Estimates, from a fitted model

For each compound: ML-estimated ΔH_f [eV/atom]; ML-estimated Young's modulus [GPa]; ML-estimated highest phonon frequency [cm⁻¹]
GdPd₂: -0.86 120 205
LiIn₇Ni₂: -0.21 82 276
CaHgO₂: -1.95 59 679
BaTi(PS₄)₂: -1.02 36.2 612
cadmium nitride: 0.25 106 470
AgPb₃ (I4̄2m): 0.03 28.2 99.1
DyCr₅: 0.07 150 314
Ho2Zr2O7: -3.84 234 786
EuSeI (P6₃mc): -1.79 36.0 184
Na₂Gd₂Si₃O₁₀: -3.25 115 1011
SiPt2O4: -1.50 188 912
CsBr₀.₀₅I₀.₉₅ (Pm3̄m): -1.83 17.3 68.3
GdH₆BrO₆: -1.37 46.3 2705
Gd₅N₃: -1.40 118 370
Br₃CuRb: -1.14 18.9 215
CuPtO₂: -0.67 136 667
FeCoH2: 0.00 241 1102
silver arsenide: 0.03 65 164
Ba₀.₃₁Eu₀.₆₉O: -3.11 121 263
PtSi₄: -0.25 180 439
SnSeBr₆: -0.52 15.2 246
PrSeCl: -2.41 79 234
Ti₂Al₁₇: -0.20 126 354
LaNdO₃ (Pnma): -3.74 154 570
Sr₆Bi₂₃: -0.41 33.5 105
K₃ZnBr₂F₁₅: -1.83 24.7 619
Sn₃Fe₂: -0.01 128 240
EuIr₂ (P6₃/mmc): -0.57 171 184
AlGaAg₂: -0.08 93 261
Cu(AsF6)2: -2.14 26.1 822
InF₂: -2.43 38.4 459
Cl₄DyK: -2.50 22.8 262